Estimates from a network trained on simulations for real and hypothetical materials (not simulated directly)

When the Te–Dy antisite pair in SrDy₂TiTe₂O₉ (No. 9) (charge: 0) is calculated with ML-r2SCAN meta-GGA, the energy required to interchange two atoms on nearby lattice sites is 2.0 eV.